Estimated by a model fitted to DFT

When Ge on the Si sublattice with substitutional Lu on the Si site as its nearest neighbour in quartz (SiO2) [P3221] is calculated with ML-estimated HSE06, the binding energy, neutral complex from neutral partners is 0.12 eV.

We ran ML-estimated HSE06 on a Ga_Zn substitution paired with a N atom at an interstitial site in wurtzite ZnO [P63mc] (remark: shallow levels aren't counted) and found that its transition level below conduction band (+1/0) is 1.47 eV.

We ran surrogate HSE06 on the nearest-neighbour pair of Na at a site normally held by Si and one Ti atom in place of a host Si atom in β-Si3N4 [P63/m] and found that its association energy for Na_Si(+1) + Ti_Si(0) → Na_Si–Ti_Si(+1) is 0.56 eV.

We ran estimated HSE06 on Ag on the Al sublattice with a single Ta atom replacing Al as its nearest neighbour in alpha-Al2O3 [R-3c] (remark: shallow levels aren't counted) and found that its transition level above valence band (+2/+1) is 0.54 eV.

When vacancy-mediated vanadium diffusion on the C sublattice in 4H-SiC (q = +1) is calculated with estimated r²SCAN, the migration barrier is 5.1 eV.

When a nearest-neighbor pair of interstitial H and substitutional S on the O sublattice in monoclinic ZrO2 [P21/c] is calculated with ML-estimated HSE06 (remark: shallow levels aren't counted), the position of the +3/+1 level above the VBM is 1.79 eV.

When the Cd_In-F_i pair in zinc-blende InP is calculated with ML-estimated HSE06 (remark: shallow levels aren't counted), the 0/-2 thermodynamic level (from VBM) is 0.73 eV.

When a nearest-neighbor pair of a Be interstitial and substitutional P on the O sublattice in fluorite CeO2 is calculated with ML-HSE06 (remark: shallow levels aren't counted), the location of ε(+1/-1) above the valence band edge is 3.35 eV.

We ran ML-estimated HSE06 on the nearest-neighbour configuration of one N atom in place of a host C atom and a single Pt atom replacing C in C [Fd-3m] (remark: shallow levels aren't counted) and found that its +1/0 charge-state transition energy above the VBM is 1.82 eV.

We ran ML-HSE06 on a single Ti atom replacing Zn and the As-on-In substitution side by side in crystalline InGaZnO4, with Ga and Zn ordered in rows (remark: shallow levels aren't counted) and found that its +4/+2 charge-state transition energy above the VBM is 1.95 eV.

When the first-neighbour pair formed by Al occupying one Sc site and Hf at a site normally held by Sc in cubic Sc2O3 [Ia-3] is calculated with estimated HSE06, the neutral binding energy is 0.17 eV.

We ran ML-estimated HSE06 on substitutional C on the Al site with Zn on the La sublattice as its nearest neighbour in rhombohedral LaAlO3 (remark: shallow levels aren't counted) and found that its thermodynamic +3/+2 level above the valence band is 0.28 eV.